About these data: all values are estimated by a machine-learned model of the named method and are neither calculated nor measured. Some random noise has been added.

If estimated HSE06 is used for Zr on Mo's site next to interstitial Zr in 2H-MoS2 (P63/mmc), the resulting binding energy of the complex for neutral defects (energy released on pairing) is 2.0 eV.
As for Pd on Mg's site next to interstitial C in MgO (Fm-3m), the association energy for neutral pair from neutral constituents (positive = bound) with estimated HSE06 comes out at about 5.3 eV.
We report the estimated HSE06 binding energy (drop in energy from two distant neutral defects to one neutral pair) for the 1NN complex of a single Ni adatom with the Cu_Te substitutional defect in 1L-MoTe2 as 1.0 eV.
The estimated HSE06 number for the pairwise binding energy of the 1NN complex of a single F atom replacing S with Sn on the W sublattice in 1L-WS2 (remark: all defects neutral) is 2.6 eV.
With exchange and correlation described by estimated HSE06, the binding energy of the complex (neutral defects, positive = bound) for a vacancy of O next to C on O's site in alpha-quartz GeO2 (P3121) is about 1.46 eV.
Going by estimated HSE06, the E<sub>bind</sub> for neutral pair from neutral constituents (> 0 is attractive) for an Au substitutional on Ce paired with a Zn interstitial defect in fluorite cerium dioxide should be 4.85 eV.
